ML estimates (not calculations)

ML-r2SCAN+rVV10 with HSE06 band edges predicts that trigonal MgBr2(0001) on SiO2(110) (I-42d), lattice match 2 has a valence offset (film less substrate) of 1.92 eV.

ML-DD-RSH-CAM with spin-orbit coupling gives Sr3Sn2O7 (Cmcm) an estimated band gap of 5.70 eV.